formula & symmetry & case & theory & remark & ionization potential [eV] \\
\hline
orthorhombic Na$_2$Te$_3$(210) slab & Pnma & from the bulk band edges & ML-HSE06 & - & 4.84 \\
hexagonal BaLuGe$_4$N$_7$(10$\bar{1}$0) slab & P6$_3$mc & from the bulk band edges & ML-HSE06 & - & 5.44 \\
triclinic MgIn(FeO$_3$)$_2$(011) slab & P$\bar{1}$ & from the bulk band edges & ML-r2SCAN+U & - & 6.21 \\
cubic Ca$_3$PCl$_3$(110) slab & I4$_1$32 & from the bulk band edges & ML-r2SCAN+rVV10 & - & 4.43 \\
tetragonal La$_2$MoO$_5$(211) slab & I4/m & from the bulk band edges & ML-r2SCAN+U & - & 4.99 \\
Ca2Ag2NiO2Se2 & I4/mmm & (001) surface, from the bulk band edges & ML-r²SCAN & - & 5.40 \\
Ra2La2NiTe2O12 & R-3 & (01-12) surface, from the bulk band edges & ML-HSE06 & - & 5.96 \\
tetragonal YBi$_2$O$_4$Cl(114) slab & P4/mmm & from the bulk band edges & ML-HSE06 & - & 6.36 \\
Ca3Ni2Mo3O12 & P-1 & (111) surface, from the bulk band edges & ML-HSE06 & - & 4.76 \\
orthorhombic TbTiTaN$_4$(102) slab & Pbca & from the bulk band edges & ML-r²SCAN & 4f levels left out & 4.52 \\
YNbO4 & C2/c & (001) surface, from the bulk band edges & ML-r²SCAN & - & 7.62 \\
cubic In$_4$GeSe$_4$(110) slab & Pa$\bar{3}$ & from the bulk band edges & ML-HSE06 & - & 6.05 \\
monoclinic Pu$_3$HfO$_8$(20$\bar{1}$) slab & Cc & from the bulk band edges & ML-HSE06 & - & 6.85 \\
AgSc4O6F & C2 & (001) surface, from the bulk band edges & ML-HSE06 & - & 6.14 \\
trigonal BiAs$_3$O$_6$(10$\bar{1}$0) slab & P$\bar{3}$ & from the bulk band edges & ML-HSE06 & - & 6.33 \\
HfO2 & Fm-3m & (331) surface, from the bulk band edges & ML-r²SCAN & - & 6.21 \\
triclinic Mn$_2$F$_5$(001) slab & P$\bar{1}$ & from the bulk band edges & ML-HSE06 & - & 7.86 \\
monoclinic Ba$_2$V$_6$O$_{15}$(TeO$_3$)$_2$(001) slab & C2/m & from the bulk band edges & ML-r²SCAN & - & 6.80 \\
CeGeO4 & I41/amd & (101) surface, from the bulk band edges & ML-HSE06 & - & 7.41 \\
monoclinic Ba$_2$MgB$_2$S$_6$(10$\bar{1}$) slab & C2/m & from the bulk band edges & ML-HSE06 & - & 5.60 \\
KZn4AsP2 & R-3m & (10-17) surface, from the bulk band edges & ML-r2SCAN+rVV10 & - & 3.77 \\
tetragonal AgLaF$_4$(112) slab & I4$_1$/amd & from the bulk band edges & ML-r²SCAN & - & 6.39 \\
RbCr5S8 & C2/m & (113) surface, from the bulk band edges & ML-r2SCAN+rVV10 & - & 5.27 \\
trigonal Ra$_3$CdSi$_2$O$_8$(0001) slab & P$\bar{3}$m1 & from the bulk band edges & ML-HSE06 & - & 5.42 \\
triclinic CaMg$_2$(PO$_4$)$_2$(001) slab & P$\bar{1}$ & from the bulk band edges & ML-r²SCAN & - & 7.68 \\
Cs2O2 & P-62m & (10-10) surface, from the bulk band edges & ML-r²SCAN & - & 1.99 \\
orthorhombic SnCoW$_2$O$_8$(151) slab & Cmmm & from the bulk band edges & ML-r2SCAN+U & - & 5.96 \\
rhombohedral Sr$_2$BiIrN$_6$(11$\bar{2}$0) slab & R$\bar{3}$ & from the bulk band edges & ML-HSE06 & - & 4.25 \\
tetragonal SrCoF$_4$(112) slab & I4$_1$/a & from the bulk band edges & ML-r2SCAN+U & - & 6.98 \\
orthorhombic CaAl$_2$GaGeS$_5$(131) slab & Cmcm & from the bulk band edges & ML-r²SCAN & - & 5.22 \\
tetragonal CuGa$_3$P$_2$S$_2$(101) slab & P$\bar{4}$m2 & from the bulk band edges & ML-r²SCAN & - & 5.11 \\
monoclinic Cd$_2$Te$_3$O$_8$(311) slab & C2/c & from the bulk band edges & ML-HSE06 & - & 7.22 \\